a-Si0.73Al0.27Ox by ML-DFT (r2SCAN) (remark: a learned potential made the glass) => per-atom formation energy -2.94 eV atom⁻¹
Sb4Pd16PtRh (space group P21) by ML-DFT (r2SCAN) => formation energy per atom -0.28 eV atom⁻¹
MgLuGaO4 (space group Imma), at 300 K by ML-DFT (r2SCAN) => lattice thermal conductivity without isotope scattering 16.0 W/(m·K)
a-SiO2/a-HfO2 heterostructure with a ternary oxide interlayer of 50 cation% Ca and 50 cation% W by ML-DFT (r2SCAN) (remark: a learned potential made the glass; this method failed a lab check; the HfO2 is largely crystalline) => ΔVT -0.493 V